Approximate values from a learned model for real and hypothetical materials (not calculations)

ML-r2SCAN run on In₄Si₉Sn₃Pd₂Rh₆ (Cmmm, #65) finished: ω_p = 3.8 eV
ML-r2SCAN run on MnAlP (P1) finished: ω_p = 1.2 eV
ML-r2SCAN run on Ca₂Fe₆B₂Pd₇Rh (P4̄m2, #115) finished: ω_p = 3.0 eV
ML-r²SCAN+rVV10, from the Fermi surface run on RbPb₄S₅ (I4/m, #87) finished: directionally averaged Drude plasma energy = 2.2 eV
ML-r2SCAN run on RhTi2S4 (C2/m) finished: ω_p = 2.8 eV
an ML model of the bands' velocities (r²SCAN, with PBEsol's spin-orbit correction) run on Ba3LuTiSi4 (R-3m) finished: unscreened plasma frequency ω_p from the r²SCAN functional = 1.8 eV
ML-r2SCAN run on Sr₂YAu₄Ga₃ (P4̄m2, #115) finished: ω_p = 3.7 eV
ML-r2SCAN run on LaIr₂Au₂ (I4/mmm, #139) finished: ω_p = 3.7 eV
ML-r²SCAN+rVV10, from the Fermi surface run on CrInSe₂ (R3̄m, #166) finished: directionally averaged Drude plasma energy = 2.1 eV
ML-r2SCAN run on Pd₅Au₆In (P2/m, #10) finished: ω_p = 5.8 eV
ML-r2SCAN run on Ti₂ClCu (P4/mmm, #123) finished: ω_p = 3.6 eV
ML-r2SCAN run on SnCe₄Ta₃N₈ (C2/c, #15) finished: ω_p = 1.6 eV
ML-r2SCAN run on La₆LuCd₃Sb₃Pt₂₄ (Pm, #6) finished: ω_p = 2.4 eV
ML-r2SCAN run on SrSi₂ (R3̄m, #166) finished: unscreened plasma frequency ω_p from the r²SCAN functional = 2.3 eV
ML-r2SCAN run on YFe₄Ge₆ (I4̄2m, #121) finished: ω_p = 0.8 eV
ML-r²SCAN+rVV10 run on ZnCu₃Te₂As₃ (I4mm, #107) finished: ω_p = 4.7 eV
ML-r2SCAN run on Y₂FePt₄Ge₃ (P4̄m2, #115) finished: ω_p = 3.0 eV
ML-r2SCAN run on BaMg₇Ag₅ (Imm2, #44) finished: ω_p = 4.3 eV
ML-r2SCAN run on Sr₂LaSi₂Ge₂Sb₃Pd₅ (P6̄m2, #187) finished: ω_p = 4.0 eV
ML-r2SCAN run on Mg8PtZn2 (C2/m) finished: ω_p = 5.9 eV
ML-r2SCAN run on Np₂Pt₂In (P4/mbm, #127) finished: ω_p = 2.4 eV
ML-r2SCAN run on GdLa (Pm-3m) finished: ω_p = 3.3 eV
ML-r2SCAN run on Ti₂Cu₃Al₃ (Pmmm, #47) finished: ω_p = 3.9 eV
ML-r2SCAN run on Sr₂Ca₄Mg₃Pt₃O₁₈ (R3̄, #148) finished: ω_p = 1.1 eV